{"compound": "a-S-Ge-Ta-Se (23 at.% Ge, 22 at.% Ta and 10 at.% Se, balance S)", "method": "ML-DFT (r2SCAN)", "remark": "a learned potential made the glass", "zero-frequency dielectric constant": 14.8}
{"compound": "Bi0.5La0.5GaO3/Ag0.5K0.5SbO3 heterostructure grown on SrTiO3(001)", "method": "an ML model of a dielectric-dependent hybrid with spin–orbit coupling", "remark": "this method failed a lab check", "barrier height for holes going from La0.5Bi0.5GaO3 to K0.5Ag0.5SbO3 [eV]": 0.22}
{"compound": "Ta-In compound TaIn3", "space_group": "Pm-3m", "system": "(100)-oriented surface", "method": "ML-DFT (r2SCAN)", "γ_surf [J m⁻²]": 0.61}
{"compound": "amorphous Sc71Pd29", "method": "ML-DFT (r2SCAN)", "remark": "a learned potential made the glass", "energy of formation ΔEf [eV atom⁻¹]": -0.47}
{"compound": "CdAl4As4Se", "space_group": "R3m", "system": "iron substituting for aluminum", "method": "ML-hybrid DFT (HSE06)", "remark": "further charges may be stable", "charge-state transition level (0/-) referenced to the VBM [eV]": 0.86}
{"compound": "Mo(110)/Al2SiO5(001)", "method": "ML-r²SCAN+rVV10", "remark": "this method failed a lab check", "W_sep [J m⁻²]": 1.35}
{"compound": "Sc3O4Cl", "space_group": "Cmcm", "method": "ML-HSE06, on the structure from r²SCAN", "ion-clamped dielectric constant from the HSE06 hybrid functional": 3.57}
{"compound": "Mn3Ga6H2Br18Cl4", "space_group": "P21", "method": "ML-r²SCAN+U+rVV10", "mh* [m₀]": 13.9}
{"compound": "magnesium tin selenide (Mg3SnSe4)", "space_group": "R-3m", "system": "temperature: 300", "method": "ML-r²SCAN+rVV10", "average lattice thermal conductivity κL at 300 K without isotope scattering (Boltzmann transport equation, r2SCAN) [W/mK]": 1.74}
{"compound": "europium(II) bromide", "space_group": "P63mc", "method": "ML-r²SCAN+rVV10", "remark": "without LO-TO splitting", "ω_max(Γ) [cm^-1]": 150}
{"compound": "AgCu2VTe4", "space_group": "P-42m", "system": "(211) surface, from the bulk band edges", "method": "ML-hybrid DFT (HSE06)", "VBM depth below vacuum [eV]": 5.00}
{"compound": "barium mercury sulfide (BaHg2S3)", "space_group": "Imm2", "system": "antisite mercury on the barium sublattice, growth conditions giving the lowest defect formation energy", "method": "ML-r²SCAN+rVV10 with HSE06 band edges", "remark": "further charges may be stable", "formation energy with the Fermi level at midgap [eV]": 0.76}